According to ML-r2SCAN, YMg2Au8 (C2/m, no. 12) has a ΔHf of -0.51 eV atom⁻¹.

According to ML-r2SCAN, non-crystalline Sn–In–Ga–O (24.6 at.% Sn, 6.7 at.% In, 3.9 at.% Ga and 64.9 at.% O) (remark: a learned potential made the glass) has an ε(0) of 14.7.